Output of a DFT surrogate for known or invented materials (not first-principles results):

crystal; symmetry; functional; lowest plasmon excitation energy [eV]
NiMgY; Immm; ML-DFT-r2SCAN; 12.3
EuGe; Pm-3m; ML-DFT-r2SCAN; 13.1
IrNiTiSc; F-43m; ML-DFT-r2SCAN; 13.7
SiNb4V5; P4/mmm; ML-DFT-r2SCAN; 17.8
Ni2Zn4Mg2Ca2Sr; R-3m; ML-DFT-r2SCAN; 10.9
V4SbSe8; I-4m2; ML-DFT-r2SCAN; 19.4
Sc3PbSe2; Immm; ML-DFT-r2SCAN; 16.6
Y2PdAuCu4; Amm2; ML-DFT-r2SCAN; 11.9
Pt2Fe8Ta; C2/m; ML-DFT-r2SCAN; 17.5
SrPd3As2; P2/c; ML-DFT-r2SCAN; 13.7
BiW2N; Cmcm; ML-DFT-r2SCAN; 18.1
Ta3BrN; R-3c; ML-DFT-r2SCAN; 19.3
WMo2V3Al18; Pm; ML-DFT-r2SCAN; 18.0
GaNi4Ge; Pmc21; ML-DFT-r2SCAN; 18.5
NdMgZn; P63/mmc; ML-DFT-r2SCAN; 11.9
Ga2Au3Sr2; Cmcm; ML-DFT-r2SCAN; 10.8